Machine-learning estimates, not calculations

Crystal & Functional & Remark & Result \\
\hline
Ar(100) deposited on Y₃TaO₇(010) & ML-estimated r²SCAN+rVV10 & - & ideal work of separation (W_sep) 0.17 J/m2 \\
Cu₂ZnSnSe₄(100) deposited on LiCoO₂(101̄4) & ML-estimated r²SCAN+rVV10 & - & ideal work of separation (W_sep) 0.35 J/m2 \\
CeO₂(111) deposited on BeS(111)B & ML-estimated r²SCAN+rVV10 & - & ideal work of separation (W_sep) 1.29 J/m2 \\
R32 Ni3S2(10-11) on I4/mcm Ta2B(001) & ML-estimated r²SCAN+rVV10 & - & ideal work of separation (W_sep) 3.87 J/m2 \\
Al(001) in contact with sinoite-structured Si₂N₂O(010) & ML-estimated r²SCAN+rVV10 & this method failed its lab check & separation work 1.76 J/m2 \\
V₂AlC(0001) deposited on RbLaS₂(0001) & ML-estimated r²SCAN+rVV10 & this method failed a lab check: work of separation & ideal work of separation (W_sep) 0.38 J/m2 \\
Ir(111) in contact with anti-rutile-structured Ti₂N(101) & ML-estimated r²SCAN+rVV10 & this method has passed no lab check, and failed one on pairs that react & separation work 4.32 J/m2 \\
Pnma IrGe(101) on I4/mmm ZrAl3(101) & ML-estimated r²SCAN+rVV10 & - & ideal work of separation (W_sep) 3.38 J/m2 \\